Ni8ZnCa3Te4O24 (space group P1, triclinic), at a temperature of 300 K; ML-r2SCAN; frequency below which heat is carried (90%) 127 cm-1
NaLaTe2 (space group R-3m), at 300 K; ML-r2SCAN+rVV10; frequency below which heat is carried (90%) 93 cm-1